| compound | space group | method | bulk resistivity times mean free path along the axis where the product is largest [×10⁻¹⁶ Ω m²] |
|---|---|---|---|
| YMnIr2Zn | Pmmm | ML-r²SCAN | 26 |
| Ba6RhCuAg2 | R3 | ML-r²SCAN | 56 |
| Mg2ScIn8 | P4/mmm | ML-r²SCAN | 14 |
| Ba2MgIn2Ag11 | P4/mcc | ML-r²SCAN | 23 |
| Sr4GaBi | Pmmn | ML-r²SCAN | 396 |
| Ge3AsO8 | Immm | ML-r²SCAN | 171 |
| La3Zr4Ni2Ge8Rh9 | P2/c | ML-r²SCAN | 60 |
| Ba6CuZn2N | P21 | ML-r²SCAN | 86 |
| CaBiPtGa2 | I-4m2 | ML-r²SCAN | 24 |
| LaMgGeRu | P-1 | ML-r²SCAN | 47 |
| ZrAl35In14Ga2Rh7 | P3m1 | ML-r²SCAN | 50 |
| Ca7La6Rh14 | P-31m | ML-r²SCAN | 31 |
| BaMg6Ga2 | P4/mmm | ML-r²SCAN | 19 |
| Gd2RhPdAl4 | Amm2 | ML-r²SCAN | 22 |
| Sc2Pd4SnSb3 | P-4m2 | ML-r²SCAN | 35 |
| Ca16Si8Sb3P21Pt32 | P4mm | ML-r²SCAN | 71 |